ZrGa2 on top of β-Ga2O3(001) by ML-r2SCAN with HSE06 band edges (remark: this method failed a lab check) -> n-SBH 0.01 eV
orthorhombic Cd2CoCl3 (space group Cmc2_1) by ML-r2SCAN+rVV10 -> bulk modulus K 26.3 GPa